Machine-learning estimates, not calculations

surrogate r2SCAN+rVV10 run on In(101) on a Ta-terminated ε-Fe2N-structured Ta2N(10−11) substrate (remark: this method has passed no lab check, and failed one on pairs that react) finished: ideal work of separation = 3.1 J/m²
surrogate r2SCAN+rVV10 run on P-6m2 WN(0001) on Cmcm Pd3Te2(010) finished: ideal work of separation = 3 J/m²
surrogate r2SCAN+rVV10 run on Pm-3m PrHg(110) on R-3m Sb(0001) finished: ideal work of separation = 1.3 J/m²
surrogate r2SCAN+rVV10 run on Im-3m Nb(110) on Pm-3m SmRh(110) finished: ideal work of separation = 3.4 J/m²
surrogate r2SCAN+rVV10 run on Fm-3m TaC(100) on C2/c Cu6Sn5(001) finished: ideal work of separation = 1.8 J/m²
surrogate r2SCAN+rVV10 run on Pm-3m SrTl(110) on P6/mmm BaAg5(0001) finished: ideal work of separation = 1.6 J/m²
surrogate r2SCAN+rVV10 run on P-6m2 TaN(10-11) on Fd-3m MgAl2O4(110) (remark: this method failed a lab check: work of separation) finished: ideal work of separation = 2.7 J/m²
surrogate r2SCAN+rVV10 run on Pnma IrGe(101) on Cmc21 Bi2SiO5(110) (remark: this method failed a lab check: work of separation) finished: ideal work of separation = 1.2 J/m²
surrogate r2SCAN+rVV10 run on P-421c Pd4Se(100) on Pmmn TaNi3(001) finished: ideal work of separation = 4 J/m²
surrogate r2SCAN+rVV10 run on P4mm BaTiO3(110) on R-3m SrCN2(11-20) finished: ideal work of separation = 1.1 J/m²
surrogate r2SCAN+rVV10 run on P-31m Ta2N(0001) on P312 SrGeTeO6(0001) (remark: this method failed a lab check: work of separation) finished: ideal work of separation = 0.6 J/m²
surrogate r2SCAN+rVV10 run on CuZn(110) on a SiC(110) (zinc blende type) substrate (remark: this method failed its lab check) finished: ideal work of separation = 2.5 J/m²
surrogate r2SCAN+rVV10 run on Im-3m K(100) on Im-3m W(110) finished: ideal work of separation = 0.9 J/m²
surrogate r2SCAN+rVV10 run on Fm-3m ThGe(100) on Pnma GaO2H(100) (remark: this method failed a lab check: work of separation) finished: ideal work of separation = 0.8 J/m²
surrogate r2SCAN+rVV10 run on P63/mmc LaSeF(10-10) on P63/mmc SrAgP(10-10) finished: ideal work of separation = 1.2 J/m²
surrogate r2SCAN+rVV10 run on Fm-3m TbTe(100) on Cmcm CaTi2O4(021) finished: ideal work of separation = 1.7 J/m²